Estimates for ideal, clean interfaces

estimated r2SCAN+rVV10 run on P-3m1 Ag2F(10-10) on Pm-3m HoRh(111) finished: work of separation W_sep = 3.14 J m⁻²
estimated r2SCAN+rVV10 run on I-42d CuPN2(101) on P-3m1 BaMg2P2(10-11) finished: work of separation W_sep = 1.99 J m⁻²
estimated r2SCAN+rVV10 run on TaAs2 (20-1)/Na3AgO2 (011) interface (remark: this method failed a lab check: work of separation) finished: work of separation W_sep = 1.29 J m⁻²
estimated r2SCAN+rVV10 run on SnO2 (100)/Na2O (110) interface finished: work of separation W_sep = 1.39 J m⁻²